Machine-learning estimates, not calculations

orthorhombic Cu3Sn(100) on a SnSe(100) (Pnma) substrate / ML-r2SCAN+rVV10 (remark: this method failed a lab check: work of separation) / ideal work of separation (W_sep): 0.67 J/m2
cubic NbO(100) on a cubic PbSe(100) substrate / ML-r2SCAN+rVV10 (remark: this method failed a lab check: work of separation) / ideal work of separation (W_sep): 1.92 J/m2
rock-salt TbTe(100) on a tetragonal Zr3GeO8(001) substrate / ML-r2SCAN+rVV10 (remark: this method failed a lab check: work of separation) / ideal work of separation (W_sep): 1.33 J/m2
cubic LaSn3(100) on an A15 Nb3Au(100) substrate / ML-r2SCAN+rVV10 / ideal work of separation (W_sep): 2.96 J/m2
cubic TiIr3(100) on a cubic RbAu(100) substrate / ML-r2SCAN+rVV10 (remark: this method failed a lab check: work of separation) / ideal work of separation (W_sep): 1.76 J/m2
P63/mmc LiO(10-10) on P21/c NdSe2(100) / ML-r2SCAN+rVV10 / ideal work of separation (W_sep): 0.67 J/m2
orthorhombic V3B4(112) on a TiSi2-type RuAl2(001) substrate / ML-r2SCAN+rVV10 (remark: this method failed a lab check: work of separation) / ideal work of separation (W_sep): 3.73 J/m2
L10 MnPt(001) on a monoclinic CuAl(10-1) substrate / ML-r2SCAN+rVV10 / ideal work of separation (W_sep): 3.37 J/m2
hexagonal Mo2GaC(0001) on a cubic NiAl(111) substrate / ML-r2SCAN+rVV10 / ideal work of separation (W_sep): 4.6 J/m2
cubic PbSe(100) on a rock-salt NaI(100) substrate / ML-r2SCAN+rVV10 / ideal work of separation (W_sep): 0.46 J/m2
I4/m Nb5Te4(110) on Fm-3m LaMg3(100) / ML-r2SCAN+rVV10 / ideal work of separation (W_sep): 1.3 J/m2
R-3m KHoS2(10-14) on I4mm Pb2ZrTiO6(110) [perovskite (100)] / ML-r2SCAN+rVV10 / ideal work of separation (W_sep): 1.49 J/m2
Im-3m Nb(100) on R-3 MgTiO3(01-12) / ML-r2SCAN+rVV10 (remark: this method failed a lab check: work of separation) / ideal work of separation (W_sep): 2.22 J/m2
Fm-3m Cu(100) on Imm2 SrSi6N8(010) / ML-r2SCAN+rVV10 (remark: this method failed a lab check: work of separation) / ideal work of separation (W_sep): 1.98 J/m2
orthorhombic BiTi8O7(010) on an orthorhombic Ru5Si3(110) substrate / ML-r2SCAN+rVV10 / ideal work of separation (W_sep): 2.96 J/m2
orthorhombic ScGe(010) on a hexagonal Be(10-11) substrate / ML-r2SCAN+rVV10 / ideal work of separation (W_sep): 2.25 J/m2